GaAs/GaAs₀.₅₆₂₅P₀.₄₃₇₅ heterojunction, (001) orientation, at the in-plane lattice constant of InP by ML-HSE06 + SOC (remark: this method failed a lab check) → barrier height for holes going from GaAs to GaAs₀.₅₆₂₅P₀.₄₃₇₅ 0.08 eV
In0.375Al0.3125Ga0.3125P/In0.25Al0.75As0.375P0.625 on InAs(001) by ML-HSE06 + SOC (remark: this method failed a lab check) → barrier height for holes going from In₀.₃₇₅Al₀.₃₁₂₅Ga₀.₃₁₂₅P to In₀.₂₅Al₀.₇₅As₀.₃₇₅P₀.₆₂₅ 0.08 eV